crystal & functional & remark & formation energy per atom [eV/atom] \\
\hline
a-TiO$_{2}$-TeO$_{2}$-B$_{2}$O$_{3}$ (25.8 mol% TeO$_{2}$ and 12.4 mol% B$_{2}$O$_{3}$, balance TiO$_{2}$) & ML-r²SCAN+rVV10 & a learned potential made the glass & -2.59 \\